Surrogate-model predictions

At the estimated r2SCAN+rVV10 level, the CaCrO₄(100) (I4₁/amd)/Ag₂GeS₃(100) (Cmc2₁) interface shows a work of separation (WoS) of 0.3 J m⁻².